# Machine-learning estimates for materials that may not exist

Crystal; Symmetry; Functional; Result
Sr6Pd2Al; P-31m; ML-r2SCAN; αs (opaque sample) 40.8 %
Zr₈Po₄N₃O; P6̄m2; ML-r2SCAN; crystal binding energy relative to isolated atoms 5.69 eV/atom
calcium nickel silicide CaNiSi₂; Cmcm; ML-r2SCAN; F_vib including zero-point energy at 50 K 43.3 meV per atom
Sc-Mg-In-Rh compound Sc₂MgInRh₄; R3̄m; ML-r2SCAN; ⟨ε2^inter⟩ (800–2500 nm) 38.3